Estimates from a network trained on simulations (not calculations):

According to ML-DFT (r2SCAN), a NiBi<sub>2</sub> contact to β-Ga<sub>2</sub>O<sub>3</sub>(-201) has an interface energy of 0.92 J/m².